Crystal, Theory, Remark, Result
amorphous SiTe (atomic ratio Si:Te = 37:63), ML-r2SCAN+D3, a learned potential made the glass, predicted band gap excluding tail states 1.38 eV
amorphous GeAsTe (atomic ratio Ge:As:Te = 21:13:66), ML-hybrid DFT (HSE06), a learned potential made the glass, predicted band gap excluding tail states 1.30 eV
"amorphous Si–Ta–Al–O (17.6 at.% Si, 9.5 at.% Ta, 5.6 at.% Al and 67.3 at.% O)", ML-hybrid DFT (HSE06), a learned potential made the glass, predicted bandgap energy with band tails included 4.96 eV
amorphous GaGeAsTe (atomic ratio Ga:Ge:As:Te = 5:33:35:27), ML-r2SCAN+D3, a learned potential made the glass, predicted band gap excluding tail states 1.12 eV